All values below are estimates from a machine-learned model of what the named method would give, not calculations or measurements. Some random noise has been added.

At the ML-predicted r2SCAN level, the solute segregation energy (energy with the dopant at its preferred interface site less that with it in the semiconductor) for Sn substituting for Ge at the interface between MoSi2 and Ge(001) (remark: an idealized interface) is -0.7 eV.
System: the Ca_Zr substitutional defect and a single Ag atom replacing Zr side by side in monoclinic ZrO2 (remark: all defects neutral); functional: ML-predicted HSE06; pair binding energy: about -0.1 eV.
Estimated dopant segregation energy (best interface site relative to the semiconductor interior, negative if the interface is preferred) for a single F interstitial at the WP2/Si(111) interface (remark: an idealized interface) (ML-predicted r2SCAN): -1.87 eV.
ML-predicted HSE06 puts the complex binding energy (sum of the two neutral formation energies minus that of the neutral pair) for the Au_In substitutional defect directly beside the Sb_Ga substitutional defect in InGaAs2 (P-4m2) at 1.0 eV.
For reference, the ML-predicted HSE06 defect-defect binding energy for substitutional Mn on the Hf site immediately neighbouring an extra Ti atom between lattice sites in Hf0.5Zr0.5O2 in hafnia's polar orthorhombic form, with Hf and Zr in alternate (001) planes (remark: all defects neutral) is 6.7 eV.
